Values estimated by a neural network for materials that may not exist (not simulated directly)

Nb9AlSi7C3 (P4132) | ML-r2SCAN meta-GGA | α_V/3 at 300 K: 7.0 ppm/K
YRu3Si2 (P6/mmm) | ML-r2SCAN, quasi-harmonic to first order | α_V/3 at 300 K (r2SCAN): 7.9 ppm/K
K2TlSn4Sb3As4 (C2) | ML-r2SCAN, quasi-harmonic to first order | α_V/3 at 300 K (r2SCAN): 14.9 ppm/K
Co2MnGa (Fm-3m) | ML-r2SCAN meta-GGA | α_V/3 at 300 K: 12.3 ppm/K
Ru3Ni7 (C2/m) | ML-r2SCAN, quasi-harmonic to first order | α_V/3 at 300 K (r2SCAN): 9.7 ppm/K
FeNbO4 (I41md) | ML-r2SCAN, quasi-harmonic to first order | α_V/3 at 300 K (r2SCAN): 7.0 ppm/K
RuGa3 (P42/mnm) | ML-r2SCAN meta-GGA | α_V/3 at 300 K: 7.9 ppm/K
NbNiAs (Pnma) | ML-r2SCAN meta-GGA | α_V/3 at 300 K: 9.6 ppm/K
V6GeC3 (P21/m) | ML-r2SCAN, quasi-harmonic to first order | α_V/3 at 300 K (r2SCAN): 6.5 ppm/K
Bi2(CrO4)3 (C2/c) | ML-r2SCAN meta-GGA | α_V/3 at 300 K: 11.0 ppm/K
Cu3Nb2O8 (P21/c) | ML-r2SCAN meta-GGA | α_V/3 at 300 K: 7.4 ppm/K
TiMnNb24AlPd3 (Amm2) | ML-r2SCAN meta-GGA | α_V/3 at 300 K: 7.2 ppm/K
Zr5Ti5Co6Si (R3) | ML-r2SCAN meta-GGA | α_V/3 at 300 K: 8.1 ppm/K
Rh6Ga5Sn (Cmmm) | ML-r2SCAN meta-GGA | α_V/3 at 300 K: 12.2 ppm/K
YFePd2C2 (P42/mmc) | ML-r2SCAN, quasi-harmonic to first order | α_V/3 at 300 K (r2SCAN): 8.2 ppm/K
MgTi3C4 (P-6m2) | ML-r2SCAN, quasi-harmonic to first order | α_V/3 at 300 K (r2SCAN): 7.3 ppm/K
Nb4CrSi3 (I4/mcm) | ML-r2SCAN, quasi-harmonic to first order | α_V/3 at 300 K (r2SCAN): 6.9 ppm/K
SrLa2O4 (I-42d) | ML-r2SCAN, quasi-harmonic to first order | α_V/3 at 300 K (r2SCAN): 12.4 ppm/K
Hf3InPbB4 (P3m1) | ML-r2SCAN, quasi-harmonic to first order | α_V/3 at 300 K (r2SCAN): 8.6 ppm/K
Mo2Te3 (C2/c) | ML-r2SCAN meta-GGA | α_V/3 at 300 K: 11.4 ppm/K
Mo2Al2C (P63/mmc) | ML-r2SCAN meta-GGA | α_V/3 at 300 K: 7.1 ppm/K
Li2AlBO4 (I-4) | ML-r2SCAN, quasi-harmonic to first order | α_V/3 at 300 K (r2SCAN): 8.1 ppm/K
CaDyCuTe3 (P-4) | ML-r2SCAN+rVV10, quasi-harmonic to first order | α_V/3 at 300 K (r2SCAN): 15.5 ppm/K
Cu2GaAlS4 (I-4) | ML-r2SCAN meta-GGA | α_V/3 at 300 K: 8.8 ppm/K
LuB3O6 (Ibam) | ML-r2SCAN, quasi-harmonic to first order | α_V/3 at 300 K (r2SCAN): 3.8 ppm/K
Y7Mn5W4N18 (P63/mmc) | ML-r2SCAN, quasi-harmonic to first order | α_V/3 at 300 K (r2SCAN): 6.8 ppm/K
ThPtHg (P-6m2) | ML-r2SCAN, quasi-harmonic to first order | α_V/3 at 300 K (r2SCAN): 11.6 ppm/K
Ta3CoB5 (Fm-3m) | ML-r2SCAN meta-GGA | α_V/3 at 300 K: 5.7 ppm/K
MgCr2O4 (Pmmn) | ML-r2SCAN+U | α_V/3 at 300 K: 5.3 ppm/K
Mg2Ge (Fm-3m) | ML-r2SCAN meta-GGA | α_V/3 at 300 K: 14.8 ppm/K
In5Ge6Mo6 (I4/mmm) | ML-r2SCAN, quasi-harmonic to first order | α_V/3 at 300 K (r2SCAN): 11.0 ppm/K
Sb2MoAl (Fm-3m) | ML-r2SCAN, quasi-harmonic to first order | α_V/3 at 300 K (r2SCAN): 11.8 ppm/K